ML estimates for possibly hypothetical materials:

Crystal & Space group & Functional & ion-clamped dielectric constant \\
\hline
MgCl2 & P-3m1 & ML-r2SCAN and r2SCAN+rVV10 & 2.8 \\